Please note that all values here are machine-learned estimates of the indicated method's results, not actual calculations or measurements. Some random noise has been added.

Estimated relaxed separation work for tetragonal zirconia-structured HfO2(001) covered first with a sheet density of 7.9e14 N atoms per cm² and then with Ru(0001) (remark: not checked against measurements) (ML-predicted r2SCAN): 0.7 J/m².
Q: What is the ML-predicted HSE06 binding energy of the complex for neutral defects (positive if bound) for Au on Si's site next to vanadium on Si's site in zinc-blende SiGe (F-43m, an ordered alloy)? A: 1.00 eV.
According to ML-predicted r2SCAN, the interfacial segregation energy for the NiGe/SiGe(100) heterointerface hosting the Li interstitial (remark: an idealized interface) equals about -0.5 eV.
Next is a vacant site bordered by three B in substitutional positions in α-germanium after capturing an interstitial vanadium atom, where ML-predicted HSE06 puts the interstitial binding energy (relative to the existing neutral cluster and a distant neutral interstitial, positive if bound) at 4.4 eV.
The ML-predicted HSE06 prediction for the pair dissociation energy (energy needed to split the neutral pair into isolated neutral defects) of the first-neighbour pair formed by the Na adatom and the H-on-S substitution in ML MoS2 is 1.9 eV.
Within ML-predicted r2SCAN, the work of separation for Rh(001) deposited over S at 4.3 atoms per nm² on ZnGa2O4(001) (remark: not checked against measurements) comes to 0.05 J/m².
Applied to the Ru(0001)/PbO(001) boundary decorated with 2.1e14 Cl atoms per square centimetre (remark: not checked against measurements), ML-predicted r2SCAN gives the work of adhesion (energy per area to part the interface into relaxed surfaces, leaving the impurity where the energy is lower) as 0.24 J/m².
Going by ML-predicted HSE06, the association energy (energy released on pairing) for neutral defects for the Ag–Mo complex (Ag_Ge–Mo_Ge) in Ge should be 0.3 eV.
At the ML-predicted HSE06 level, the pair binding energy for neutral defects (positive = bound) for a defect pair of Bi replacing O and the H interstitial (Bi_O–H_i) in tetragonal GeO2 is about 1.1 eV.
The complex binding energy (energy cost of separating the pair) for neutral pair from neutral constituents for W in an interstitial position complexed with a substitutional Cu atom in Ge, according to ML-predicted HSE06, is 2.1 eV.
In this work, the pair binding strength (energy by which the neutral pair lies below its separate neutral constituents) for the 1NN complex of substitutional In on the W site with the S_Se substitutional defect in ML WSe2 at the ML-predicted HSE06 level is 0.59 eV.
Method: ML-predicted r2SCAN+rVV10; property: film-substrate work of separation (including relaxation, with the impurity remaining on the surface where it is more stable); structure: a layer of W(110) on a substrate of Ta-terminated tungsten carbide-structured TaN(10-12) with S at a coverage of 0.33 ML sandwiched between them (remark: this method has passed no lab check, and failed one on pairs that react); value: 3.5 J/m².
Our ML-predicted r2SCAN estimate of the bulk-to-interface transfer energy (dopant energy at the best interface site minus that in the semiconductor) for Ga substituting for Si in the interfacial region of LaGe (relaxed from COD 7222537)/SiGe(110) (remark: an idealized interface) is -0.49 eV.
The entry for a film of Ir(111) on α-silicon nitride-structured Si3N4(0001) with a sheet density of 1.3e15 F atoms per cm² at the interface (remark: this method failed its lab check) records the ML-predicted r2SCAN+rVV10 relaxed separation work (lower of the values for leaving the impurity on the film or on the substrate) as 0.82 J/m².
In this work, the E_bind (positive if bound) for neutral defects for a Bi substitutional on Si next to a Cu substitutional on Ge in zinc-blende Si0.5Ge0.5 (an ordered alloy) at the ML-predicted HSE06 level is 1.65 eV.
The ML-predicted HSE06 result for the neutral-pair binding energy (positive when the pair is more stable than its separate neutral parts) of the nearest-neighbour pair of an adsorbed Pt atom and the Mo adatom in ML MoS2 is 2.9 eV.
The ML-predicted HSE06 binding energy (neutral defects, energy cost of separating the pair) for a complex of Cl in an interstitial position and Cd at a substitutional site (Clᵢ–Cd(Si)) in Si-I is 1.29 eV.
For an extra Ru atom between lattice sites where Pt2Sn3 (relaxed from COD 1522860) meets Si(111) (remark: an idealized interface), the ML-predicted r2SCAN interface segregation energy (referenced to the dopant inside the semiconductor, negative if the best interface site attracts it) is -1.73 eV.
